Formula  Symmetry  Case  Method  Remark  Result
BiAsO4  C2/c  arsenic interstitial, at the defect's most favorable μ limit  ML-r²SCAN with HSE06 band edges  further charges may be stable  formation energy with the Fermi level at midgap 2.60 eV
amorphous Sc oxynitride with 12% N  -  -  an ML model of a learned potential  -  specific mass 3.85 g/cm3
La3Ca2As3O14  R-3m  at T = 300 K  ML-r²SCAN  -  κ_lat without phonon-isotope scattering 2.24 W m-1 K-1
NbLi2Na3Te2O3  Cm  -  ML-HSE  -  predicted bandgap energy 2.30 eV